Rough figures, taken from calculations and perturbed at random

Within approximate HSE06, In on Hf's site next to La on Hf's site in monoclinic HfO2 (P21/c) is found to have a binding energy (positive if they attract) (Fermi level at mid-gap) of -0.08 eV. Within approximate HSE06, the complex formed by an interstitial H atom and a vacant Al site (H_i–Va_Al) in rhombohedral lanthanum aluminium oxide is found to have a binding energy (positive if they attract) (Fermi level at mid-gap) of 2.28 eV. Within approximate HSE06, the complex formed by an interstitial H atom and a vacant N site (H_i–Va_N) in β-trisilicon tetranitride (remark: v_N–H_i(-4) may not be converged; at or just beyond a band edge in HSE06) is found to have a transition level above valence band (-3/-4) of 6.28 eV. The complex formed by a native N interstitial and a native N interstitial (N_i–N_i) in aluminium nitride was studied in approximate HSE06, where its binding energy (positive if they attract) (N_i(+1) + N_i(+1) → N_i–N_i(+2)) equals 2.06 eV. The complex formed by a vacant As site and a Zn atom occupying a Ga lattice site (Va_As–Zn_Ga) in CuAu-I ordered In0.5Ga0.5As (P-4m2) (modeled as an ordered alloy) was studied in approximate HSE06, where its binding energy (positive if they attract) (between neutral defects) equals 1.24 eV. Within approximate HSE06, a C atom occupying a B lattice site (C_B) in h-boron nitride (P63/mmc) is found to have a transition level above valence band (0/-1) of 4.85 eV. Within approximate HSE06, the complex formed by a Be atom occupying a Ga lattice site and an Al atom occupying a Ga lattice site (Be_Ga–Al_Ga) in gallium mononitride is found to have a transition level above valence band (0/-1) of 0.78 eV. Within approximate HSE06, the complex formed by an interstitial H atom and a Mg atom occupying a Si lattice site (H_i–Mg_Si) in low quartz (silicon(IV) oxide) (remark: Mg_Si–H_i(-3) is lower with its parts further apart; the host may rearrange around Mg_Si–H_i(-3); Mg_Si–H_i(-3) may not be converged) is found to have a binding energy (positive if they attract) (Mg_Si(-2) + H_i(-1) → Mg_Si–H_i(-3)) of -1.42 eV.